- ScDyAg2 (P4/mmm): ML-r2SCAN imaginary part of the dielectric constant due to interband transitions at 5 eV 5.54